Estimates, from a fitted model

# ML-estimated bandgap [eV]
BaAl0.7Ga0.3GeH, 0.63
CsP0.8Ge0.2Se6, 2.0
B4O9Rb2Si, 6.9
Cu2GeIn2S6, 1.8
K3NaSn3Te8, 1.2
Si2Se3, 2.5
Al0.98In0.02N, 5.8
CsLi0.23W1.77O6, 3.5
C4MnS10W, 2.1
As2CdFe2, 0.44
As2NaO4Tl (space group P1), 3.2
AgS2Sc, 2.1
Ba4Br2Ge3O9 (space group P6_3), 4.6
Tm0.46Ho0.54VO4, 3.6
Fe0.4Cr0.6GeTe3, 0.37
La2Cl14Mg4S5N2, 3.6
CsZr0.3W1.7O6, 3.5
Cu1.67Cs0.33ZnSnS4, 1.6
Li8Ge2S2I3BrN4, 3.3
Sc1.73Sb0.27Te3, 0.49
Ga1.86O3Sn0.14, 4.9
Mg0.65Sr0.35Ga2Te4, 1.2
InPS3, 2.4
B3CsO9Zn4, 3.2
Sc0.98In0.02TbO3, 5.6
La3B(SO)3, 2.7
Al0.9Ga0.1AgBr4, 4.3
dithallium triselenide, 1.1
BaAg2SnSe0.8S3.2, 1.7
MnO0.2Cl1.8, 4.9
HgBi2O4, 2.4
Gd2Y0.8Bi0.2ClO4 (space group P4/mmm), 3.9